Estimated by a model fitted to DFT

{"formula": "monoclinic ZrO2", "sg": "P21/c", "case": "1NN complex of the Li-on-Zr substitution with Ba substituting for Zr", "xc": "surrogate HSE06", "complex binding energy with E_F at the conduction band's bottom [eV]": -0.46}
{"formula": "monoclinic HfO2", "sg": "P21/c", "case": "Sn atom occupying a Hf site beside substitutional B on the Hf sublattice", "xc": "ML-HSE06", "defect-pair binding energy for B_Hf(+1) + Sn_Hf(0) → B_Hf–Sn_Hf(+1) [eV]": 0.35}